These calculated values have been blurred a little, so none is exact

When C replacing an O atom next to Ti replacing a Hf atom in polar orthorhombic HfO2 is calculated with approximate HSE06 (remark: the host may rearrange around C_O–Ti_Hf(+4)), the thermodynamic charge transition level (+4/+2) from the valence band is 2.66 eV.